Estimates, from a fitted model

# ML-estimated bulk modulus [GPa]; ML-estimated melting point [K]; ML-estimated thermal conductivity [W/mK]; ML-estimated highest phonon frequency [meV]
Cs<sub>2</sub>CdGeO<sub>4</sub>: 50 1400 1.40 93.9
ZrS<sub>1.94</sub>Se<sub>0.06</sub>: 38.1 1600 6.5 41.7
Sr<sub>0.5</sub>Fe<sub>0.5</sub>Rh<sub>2</sub>Ge<sub>2</sub>: 131 1500 12.6 36.6
LuAl<sub>3</sub>Se<sub>6</sub>: 38.3 1400 1.15 50.0
BeBi<sub>2</sub>O<sub>4</sub>: 56 1200 1.80 111
Cs2NiF4: 31.8 1100 1.35 57.7
CsCl<sub>0.15</sub>F<sub>0.85</sub>: 22.6 910 0.61 22.7
ErTiVO6: 137 1700 3.06 114